Surrogate-model predictions

cubic LaCd(100) on trigonal Nd2O2Se(01-11)
functional: estimated r²SCAN+rVV10
remark: this method failed a lab check: work of separation
ideal work of separation: 1.45 J/m2

Pnnm CrB4(101) on Pm-3m LaZn(110)
functional: estimated r²SCAN+rVV10
ideal work of separation: 2.8 J/m2

C15 YRh2(110) on hexagonal Ta4AlC3(0001)
functional: estimated r²SCAN+rVV10
ideal work of separation: 4.57 J/m2

hcp Er(0001) on α-Ti3SiC2(0001)
functional: estimated r²SCAN+rVV10
ideal work of separation: 4.12 J/m2